Formula	Symmetry	System	Method	Remark	Result
a-Ag–Te–Se (28 at.% Ag, 13 at.% Te and 59 at.% Se)	-	-	ML-r2SCAN with HSE06's shift	a learned potential made the glass; this method failed a lab check	predicted optical band gap (Tauc) 0.6 eV
P63/mmc Zn(0001) on P63/mmc Ru(10-10)	-	-	ML-r2SCAN+rVV10	this method failed a lab check	work per unit area to separate the interface into two free surfaces 3.7 J m-2
SrMgO2	R-3m	-	ML-r²SCAN	without LO-TO splitting	highest phonon wavenumber at q = 0 (without LO–TO splitting) 517 1/cm
TiNi2B2(118) surface	I4/mmm	-	ML-r²SCAN	-	H2O adsorption energy (r2SCAN) -0.9 eV
Mo4Ir7PtO28(103) surface	I4/mmm	-	ML-r²SCAN	-	surface energy γ 1.5 J m-2
Fm-3m LiCl(100) on P63/mmc WS2(0001)	-	-	ML-r2SCAN+rVV10	this method failed a lab check	work per unit area to separate the interface into two free surfaces 0.3 J m-2
Sm2FeIr3	P63/mmc	-	ML-r²SCAN	-	E_form -0.7 eV per atom
Ga3LaP4	I-42m	(001) surface, from the bulk band edges	ML-r²SCAN	-	ionization potential 4.9 eV